Estimates, from a fitted model

For each compound: ML-estimated energy gap [eV]; ML-estimated modulus of compression [GPa]; ML-estimated thermal conductivity [W/m·K]; ML-estimated formation enthalpy [eV/atom]
monoclinic Sb8Pb1.5Pd3.5Se17 [C2/c, monoclinic] | 0.71 34.4 0.8 -0.31
Nb4H2Se4O19 | 3.51 45.2 1.8 -1.82
Cd0.96Ga0.04S [F-43m] | 2.44 61 8 -0.77
Ga3Rb2Se6Tl | 2.04 22.1 0.62 -0.95
ScCl0.04Br2.96 | 3.85 15.7 1.4 -1.99
GaAs0.78P0.22 | 1.70 77 13 -0.44
Cs2TiAg2Se4 | 2.02 22.2 0.50 -1.02
BaAs4Ga4S | 1.38 59 2.0 -0.73
MgHf2(SN)2 | 2.53 127 5.2 -1.83
Eu2Se4Si | 1.93 40.0 1.1 -1.61
orthorhombic YPSe2O8 [Aem2, orthorhombic] | 5.40 58 1.8 -2.10
Sr2Zn3SeS4 | 3.14 58 1.4 -1.55
AlInSnS4 [Pnma] | 2.09 33.4 0.8 -0.85
Cd0.47Ga0.8Sb0.53Te0.2 | 0.64 47.2 2.1 -0.20
Na4Hg(SiSe3)2 | 2.44 25.6 0.48 -0.93
monoclinic Mo1.2S1.8N2O14 [Cc, monoclinic] | 3.21 18.0 2.1 -1.08
CrTeSe4 | 0.64 33.3 1.4 -0.31
K0.02Li0.98SbTe2 | 0.18 27.0 0.8 -0.51
AuAlTe2 | 1.62 51 1.5 -0.39
RbCu1.8Ga0.2Br3 | 2.95 16.7 0.43 -1.07
AgAsO6 | 2.03 17.7 4.0 -0.41
Te(CaS2)2 | 1.99 36.3 1.5 -1.36
Sr0.8Ba0.2IrO3 | 0.18 165 1.9 -1.90
Tm(NaTe)3 | 2.00 24.6 1.1 -1.25